# Neural-network predictions

ML-r²SCAN with HSE06 band edges gives Ti2AlN on InAs(100) (remark: this method failed a lab check) an electron barrier of -0.47 eV.
ML-r²SCAN with HSE06 band edges predicts that MnSi on α-Ga2O3(0001) (remark: this method failed a lab check) has an electron barrier of 0.56 eV.
ML-r²SCAN with HSE06 band edges gives NbB on InP(100) (remark: this method failed a lab check) an electron barrier of 0.41 eV.
ML-r²SCAN with HSE06 band edges gives NiAs on SiGe(100) (remark: this method failed a lab check) an electron barrier of 0.72 eV.
ML-r²SCAN with HSE06 band edges gives TaPd2 on GaN(10-10) (remark: this method failed a lab check) an electron barrier of 0.78 eV.
ML-r²SCAN with HSE06 band edges gives Cu3Se2 on BAs(001) (remark: this method failed a lab check) an electron barrier of 1.33 eV.
ML-r²SCAN with HSE06 band edges predicts that Nb3Pt on Ge(110) (remark: this method failed a lab check) has an electron barrier of 0.55 eV.
ML-r²SCAN with HSE06 band edges predicts that ZrIr2 on AlN(000-1) (remark: this method failed a lab check) has an electron barrier of 1.74 eV.
ML-r²SCAN with HSE06 band edges predicts that ScPd2Ga on AlN(000-1) (remark: this method failed a lab check) has an electron barrier of 1.98 eV.
ML-r²SCAN with HSE06 band edges predicts that Ti2In5 on AlGaN2(10-10) (remark: this method failed a lab check) has an electron barrier of 1.43 eV.
ML-r²SCAN with HSE06 band edges gives TiCu2Al on ZnSe(110) (remark: this method failed a lab check) an electron barrier of 0.69 eV.
ML-r²SCAN with HSE06 band edges gives TiPt8 on ZnO(000-1) (remark: this method failed a lab check) an electron barrier of 0.30 eV.
ML-r²SCAN with HSE06 band edges predicts that Ni5Ga3 on 6H-SiC(0001) (remark: this method failed a lab check) has an electron barrier of 1.12 eV.
ML-r²SCAN with HSE06 band edges predicts that ZrOs on β-Ga2O3(100) (remark: this method failed a lab check) has an electron barrier of 0.10 eV.
ML-r²SCAN with HSE06 band edges predicts that Au3Zn on InAlP2(110) (remark: this method failed a lab check) has an electron barrier of 1.33 eV.
ML-r²SCAN with HSE06 band edges gives PdPb2 on β-Ga2O3(100) (remark: this method failed a lab check) an electron barrier of 0.35 eV.